| Formula | Space group | Method | Remark | Result |
|---|---|---|---|---|
| junction between AlAs1−xPx (x = 0.6875) and GaAs1−xPx (x = 0.25) (substrate: GaAs(001)) | - | ML-HSE06 + SOC | this method failed a lab check | E_v(first layer) - E_v(second layer) -0.72 eV |
| Ti3Mo3Ga2ON3 | Amm2 | ML-DFT (r2SCAN) | - | enthalpy of formation -1.19 eV/atom |
| Re(0001)/BiOCl monolayer | - | ML-r2SCAN+rVV10 | - | unrelaxed work of adhesion 0.53 J/m² |
| K2Ag (0001) | P-3m1 | ML-r2SCAN+rVV10 | - | specific surface energy 0.11 J/m² |
| As54La15Sb31 glass | - | ML-r2SCAN with HSE06's shift | a learned potential made the glass; this method failed a lab check | estimated Tauc-plot optical bandgap 0.85 eV |
| Ta0.55Si0.45OxNy glass (N/(N+O) = 0.31) | - | ML-DFT (r2SCAN) | a learned potential made the glass | static dielectric constant ε_0 12.8 |
| Pm-3m LaSn3(100) on R-3c LaAlO3(01-12) | - | ML-r2SCAN+rVV10 with HSE06 band edges | this method failed a lab check | Schottky barrier Φ_n 1.88 eV |
| Te0.72Ti0.28OxNy glass (N/(N+O) = 0.11) | - | ML-DFT (r2SCAN) | a learned potential made the glass | per-atom formation energy -1.69 eV/atom |